Estimated by a model fitted to DFT

orthorhombic PtGe2(010)/bcc Ta(100) stack; ML-estimated r2SCAN+rVV10; ideal work of separation (W_sep) 3.77 J m⁻²
cubic ScPt(110)/fcc Co(111) stack; ML-estimated r2SCAN+rVV10; ideal work of separation (W_sep) 3.29 J m⁻²
tetragonal NbPd3(101)/hexagonal Ru(10-11) stack; ML-estimated r2SCAN+rVV10; ideal work of separation (W_sep) 5.45 J m⁻²
tetragonal TiGa3(112)/orthorhombic YSi(001) stack; ML-estimated r2SCAN+rVV10; ideal work of separation (W_sep) 2.08 J m⁻²
cubic MgAu(110)/MAX-phase Zr2InN(0001) stack; ML-estimated r2SCAN+rVV10; ideal work of separation (W_sep) 2.92 J m⁻²
cubic LaSn3(111)/tetragonal Ti5Si4(100) stack; ML-estimated r2SCAN+rVV10; ideal work of separation (W_sep) 2.32 J m⁻²
I4/mcm CuAl2(110) on Pbcn CaB2O4(001); ML-estimated r2SCAN+rVV10 (remark: this method failed a lab check: work of separation); ideal work of separation (W_sep) 0.63 J m⁻²
Ag(001) on Li3PO4(010) (lithiophosphate structure); ML-estimated r2SCAN+rVV10 (remark: this method failed a lab check: a work of adhesion's change between two substrates); separation work 0.53 J m⁻²
P41212 SiO2(100) on F-43m BeTe(110); ML-estimated r2SCAN+rVV10; ideal work of separation (W_sep) 1.84 J m⁻²
trigonal Sc2C(0001)/CsCl-type LiTl(111) stack; ML-estimated r2SCAN+rVV10; ideal work of separation (W_sep) 1.96 J m⁻²
film of La(001) on V-terminated V2AlC(0001); ML-estimated r2SCAN+rVV10 (remark: this method has passed no lab check, and failed one on pairs that react); separation work 2.83 J m⁻²
Cmcm NiB(111) on P-6m2 NbN(10-10); ML-estimated r2SCAN+rVV10; ideal work of separation (W_sep) 1.98 J m⁻²